ML estimates for known or invented materials.

Q: What does ML-HSE06 give for Ti3(BO3)4 (R-3)?
A: The estimated band-gap energy is 4.00 eV.

Task: estimate the ML-HSE06 result for CuTeBr (P4122).
Answer: estimated band-gap energy 1.50 eV